Rough figures, taken from calculations and perturbed at random.

The approximate r2SCAN with HSE06 band edges prediction for the hole barrier height of a GdSi/InGaAs₂(001) Schottky junction (remark: this method failed a lab check: a barrier's change between two contacts on one III–V crystal; this method failed a lab check: a barrier's change between two nitrides or other such compounds on Si or Ge; 4f levels left out) is 0.65 eV.
Turning to Al replacing Ga or In at the interface of In₀.₂₅Ga₀.₇₅N grown on GaN(0001) (areal density 2.85 × 10¹⁴ cm⁻²), the approximate DFT-r2SCAN segregation energy from bulk GaN amounts to about -0.1 eV.
The short answer is that the approximate DFT-HSE06 Eb (neutral pair from neutral constituents, positive = bound) for a defect pair of gallium on a lattice site and zinc on a lattice site (Ga_Si–Zn_Si) in diamond cubic Si (Fd3̄m, No. 227) is 1.22 eV.
For a system consisting of the cubic ZnTe(110)/rhombohedral KLuS₂(101̄4) heterojunction, the approximate r2SCAN+rVV10 with HSE06 band edges valence band offset ΔEv (positive if lower in the substrate) is about 0.9 eV.
Approximate DFT-r2SCAN | migration of the nickel interstitial in bixbyite In₂O₃ (doubly positive, unpaired electrons: 2) | three-dimensional migration energy | 0.8 eV
The approximate HSE06 (Ansatz, unrelaxed) data give the ΦBn shift for the Se dopant occupying Si site 2 in layer 3 of an amorphous Ti₀.₅₀(Si,Ge)0.50 contact to Si₀.₅Ge₀.₅ (1 Ge and 3 Si nearest neighbors, sample 13) as -0.6 eV.
This section concerns diffusion of nitrogen-site arsenic via nitrogen vacancies in β-Si₃N₄ (singly positive), whose upper bound to the energy barrier for migration in three dimensions in approximate DFT-r2SCAN is 4.88 eV.
The approximate DFT-r2SCAN value of the dopant energy in bulk AlN relative to bulk GaN for Si replacing Al or Ga at the interface of AlN grown on GaN(0001) (areal density 2.85 × 10¹⁴ cm⁻²) is 0.76 eV.
Approximate DFT-HSE06 Eb (neutral pair from neutral constituents, positive = bound) for a defect pair of a hafnium substitutional on yttrium and an yttrium vacancy (Hf_Y–V_Y) in cubic Y₂O₃: about 3.55 eV.
Method: approximate DFT-HSE06; property: Ec − ε(-2/0); structure: a defect pair of a hafnium substitutional on silicon and a sulfur substitutional on oxygen (Hf_Si–S_O) in α-quartz SiO₂ (remark: some electrons of Hf_Si–S_O(-2) may be the host's own; the host may rearrange around Hf_Si–S_O(-2)); value: about 0.69 eV.
For a system consisting of a defect pair of a titanium substitutional on hafnium and a hafnium vacancy (Ti_Hf–V_Hf) in tetragonal HfSiO₄ (I4₁/amd, No. 141), the approximate DFT-HSE06 metastable Ec − ε(-1/0) is about 5.2 eV.
Property: substitutional impurity energy on the gallium site in the bulk region of In₀.₂₅Ga₀.₇₅N, referenced to the principal interface site; system: Al replacing Ga or In at the interface of In₀.₂₅Ga₀.₇₅N grown on GaN(0001) (areal density 2.85 × 10¹⁴ cm⁻²); approximate DFT-r2SCAN value: about 0.00 eV.
